Al (110) (Fm3̄m)/MgS (100) (Fm3̄m) interface; ML-r2SCAN+rVV10 with HSE06 band edges (remark: this method failed a lab check); barrier height Φ_Bn 1.23 eV
Hf (101̄0) (P6₃/mmc)/ZnS (100) (F4̄3m) interface; ML-r2SCAN+rVV10 with HSE06 band edges (remark: this method failed a lab check); barrier height Φ_Bn 1.53 eV
Ti₅Se₄ (110) (I4/m)/GaP (110) (F4̄3m) interface; ML-r2SCAN+rVV10 with HSE06 band edges (remark: this method failed a lab check); barrier height Φ_Bn 1.19 eV
PtIn₂ (111) (Fm3̄m)/Bi₂TeO₅ (100) (Aem2) interface; ML-r2SCAN+rVV10 with HSE06 band edges (remark: this method failed a lab check); barrier height Φ_Bn 0.47 eV
Fm-3m TiN(100) on I-42d ZnSnSb2(101); ML-r2SCAN+rVV10 with HSE06 band edges (remark: this method failed a lab check); barrier height Φ_Bn 0.45 eV
P63/mmc NiSb(10-10) on R-3c InF3(10-14); ML-r2SCAN+rVV10 with HSE06 band edges (remark: this method failed a lab check); barrier height Φ_Bn 1.51 eV
YZn (110) (Pm3̄m)/GeTe (100) (Fm3̄m) interface; ML-r2SCAN+rVV10 with HSE06 band edges (remark: this method failed a lab check); barrier height Φ_Bn 0.29 eV
TaS₂ (0001) (P6₃/mmc)/BaSrTi₂O₆ (110) (I4mm) [perovskite (100)] interface; ML-r2SCAN+rVV10 with HSE06 band edges (remark: this method failed a lab check); barrier height Φ_Bn 2.36 eV